Estimates, from a fitted model

For each compound: ML-estimated Debye θ [K]; ML-estimated bulk modulus [GPa]; ML-estimated coefficient of thermal conductivity [W/(cm K)]; ML-estimated volume per atom [Å³/atom]; ML-estimated formation enthalpy [eV/atom]
Zr0.2Ag0.8 is 243 107 0.32 17.76 -0.08
EuAu3Lu is 156 81 0.18 22.1 -0.85
LuP2Rh4 (P42/mnm) is 322 203 0.10 14.61 -1.01
Bi3Se4I4Br3 is 124 19.1 0.0043 33.6 -0.37
Bi1 In1 Mg1 O4 is 364 108 0.031 13.62 -1.98
Ta0.9Zr0.1 is 248 180 0.30 18.63 -0.04
Ca1 P1 Pt3 is 203 144 0.11 17.03 -0.89
Cu0.95Rb0.05Sb is 242 69 0.22 20.4 -0.09
Mo0.8W0.2Te2 is 188 37.3 0.12 25.0 -0.27
Hf0.42Ta0.58 is 180 137 0.16 19.90 -0.04
Co4 Na1 O12 Sr3 is 419 107 0.021 12.04 -1.87
Ca1 In2 Ru2 is 238 97 0.18 20.5 -0.18
Pb0.6Sn0.4Se0.57Te0.43 is 183 46.2 0.009 30.0 -0.41
Ag2 Cd1 I4 is 91.0 12.9 0.0033 36.6 -0.52
Al3C4Pd9 is 256 170 0.13 12.58 -0.28
Lu1 Si6 V6 is 621 171 0.09 14.02 -0.57
Ge3 Ir1 Lu1 is 262 127 0.13 18.24 -0.65
Cu2 Hf1 is 283 133 0.24 14.97 -0.18
Pt76 Rh24 is 274 264 0.58 14.69 0.01
Li0.93Ag0.07GaSe2 is 252 42.9 0.030 23.0 -1.01
Ca1 Li1 Sb1 is 303 38.6 0.030 24.5 -1.03
Mg0.92Ni0.08F2 is 627 102 0.09 10.84 -3.70
ScSbRh is 281 122 0.09 18.68 -1.03
Ho1 Pt2 Si2 is 246 170 0.22 16.82 -1.07
Ge5 Mn6 Si1 is 449 118 0.036 13.75 -0.20
B6 Co1 N6 O3 is 679 89 0.14 11.08 -1.29
Al1 Ba4 Cu2 Sb5 is 219 42.4 0.011 31.8 -0.86
Cs1 Gd5 is 123 17.1 0.030 42.0 0.00
Bi13 Ce3 Mg4 is 147 48.0 0.08 29.9 -0.47
Cu2 O1 Se1 is 215 67 0.021 15.02 -0.41
Ti3Ni3Sb4 is 362 121 0.046 17.22 -0.59
Fe3Si0.9P0.1 (Fm-3m) is 477 167 0.14 11.37 -0.24